| formula | symmetry | system | method | remark | result |
|---|---|---|---|---|---|
| Cu3Sn(100)/Si(111) interface, fit 3 | - | - | ML-r²SCAN+rVV10 | this method failed a lab check | ideal work of separation (W_sep) 2.29 J/m² |
| InZnRhZr | F-43m, No. 216 | - | ML-r²SCAN | - | free-carrier plasma frequency 2.28 eV |
| In2Ba2Se5 | C2/c, No. 15 | - | ML-r²SCAN+rVV10 | - | formation energy per atom -1.48 eV/atom |
| CdHg2Ti | P4/mmm, No. 123 | - | ML-r²SCAN | - | formation energy per atom -0.03 eV/atom |
| amorphous titanium aluminum tellurium oxynitride (Ti0.4Al0.37Te0.23O1.343N0.315) | - | - | ML-HSE06 | a learned potential made the glass | predicted Eg including tail states 3.05 eV |
| ScRh3(110)/CuAlSe2(103) interface | - | - | ML-r²SCAN+rVV10 with HSE06 band edges | this method failed a lab check | n-SBH 1.33 eV |
| amorphous silicon zirconium calcium oxynitride (Si0.47Zr0.44Ca0.09O1.389N0.347) | - | - | ML-r²SCAN+rVV10 | a learned potential made the glass | dens. 3.92 g cm⁻³ |
| NbTe2 | C2/m | neutral Te vacancy, Te-rich | ML-r²SCAN+rVV10 | - | ΔEf 2.07 eV |